Rough figures, taken from calculations and perturbed at random.

The approximate r²SCAN migration barrier for 3D diffusion for diffusion of interstitial ruthenium in zinc-blende InP (charge state +1, unpaired electrons: 3) (remark: The search reached its limit of time before it had tried every likely hop, so a lower path is likelier than usual) is 0.65 eV.
Here the energy barrier for migration along [0 1 0] for Na migration by the interstitial mechanism in YF3 (Pnma, orthorhombic, charge +1) is given by approximate HSE06 as about 1.19 eV.
Within the approximate HSE06 approximation, the barrier to migration along, but not necessarily only along, [0 1 0] for Zn migration by the interstitial mechanism in ZrO2 (P21/c, monoclinic, charge 0) takes the value 2.48 eV.
In this work, the migration barrier for 3D diffusion for Mn migration by the interstitial mechanism in SiC (F-43m, 3C, charge +1) (remark: At the highest saddle the closed shell isn't the lowest electronic state; If the spin changes on the way, to 4 unpaired electrons, the barrier in r2SCAN could be as low as 2.45 eV; If the spin changes on the way, to 4 unpaired electrons, the barrier in HSE06 could be as low as 2.24 eV; If the spin changes on the way, to 2 unpaired electrons, the barrier in r2SCAN in the smaller cell could be as low as 3.25 eV) at the approximate r²SCAN level is 3.71 eV.
[approximate r²SCAN] The energy barrier for migration along [0 1 0] for Cr migration by the vacancy mechanism in NiSi (Pnma, orthorhombic, on Ni's site, paired with a vacancy of Ni) is about 2.44 eV.
Within approximate r²SCAN, the migration barrier for 3D diffusion for diffusion of interstitial chlorine in diamond-cubic Si (charge state +1) (remark: The program warned of excitonic_instability at the lowest form or on the highest hop, so an electronic state may not be the lowest; At the highest saddle the closed shell isn't the lowest electronic state) comes to 2.15 eV.
Applied to diffusion of the C_{O}-V_{O} complex in zircon-type HfSiO4 (charge state 0) (remark: In r2SCAN a form with the empty site further from the guest, or the host further rearranged, lies up to 0.8 eV below the lowest compact form), approximate r²SCAN gives the energy barrier for migration along [1 0 0] as 1.58 eV.
[approximate r²SCAN] The migration barrier for 3D diffusion for diffusion of interstitial lithium in zinc-blende CdTe (charge state +1) is about 0.90 eV.
The approximate r²SCAN result for the migration barrier for 3D diffusion of W migration by the vacancy mechanism in TiSi2 (Fddd, C54, on Ti's site, paired with a vacancy of Ti) (remark: In r2SCAN the search met a form with two or more host atoms on other elements' sites, 1.3 eV under the path's top) is about 4.7 eV.
